CuZn(110) on a rock salt-type potassium bromide (110) substrate by ML-r2SCAN+rVV10 with HSE06 band edges => electron barrier 2.64 eV
silver(001) on a scheelite-type lead tungstate (101) substrate by ML-r2SCAN+rVV10 with HSE06 band edges => electron barrier 1.78 eV
Fe(110) on Y2Si2O7(111) (thortveitite structure) by ML-r2SCAN+rVV10 with HSE06 band edges => electron barrier 2.19 eV
V(110) on SrHfO3(001) (orthorhombic perovskite structure) by ML-r2SCAN+rVV10 with HSE06 band edges => electron barrier 1.07 eV